Estimated by a model fitted to DFT

At the estimated HSE06 level, S on O's site next to interstitial Mn in monoclinic ZrO2 shows a binding energy of the complex formed via S_O(0) + Mn_i(-1) → S_O–Mn_i(-1) of 0.33 eV.

At the ML-HSE06 level, Si on B's site next to interstitial N in hexagonal BN (remark: shallow levels aren't counted) shows a distance of the -1/-2 level below the conduction band of 1.59 eV.

At the ML-HSE06 level, the Cd_Ga-P_Ga complex in wurtzite GaN shows a binding energy (positive if they attract) (Cd_Ga(-1) + P_Ga(+2) → Cd_Ga–P_Ga(+1)) of 1.18 eV.

According to estimated HSE06, Mo on Ga's site next to a vacancy of O in β-Ga2O3 has a binding energy (positive if they attract) (Mo_Ga(0) + v_O(+2) → Mo_Ga–v_O(+2)) of 0.27 eV.